# Predictions of a model fitted to DFT for possibly hypothetical materials (not calculations)

At the ML-r²SCAN with hybrid band edges level, the 4H-SiC/Ta$_{0.8}$Sm$_{0.2}$O$_{2.3}$ interface (remark: a learned potential made the glass; this method failed a lab check; 4f levels left out) shows an electron barrier of 0.34 eV. At the ML-r2SCAN level, a single ruthenium impurity atom in body-centered cubic Re shows a heat of solution from its element of -0.08 eV.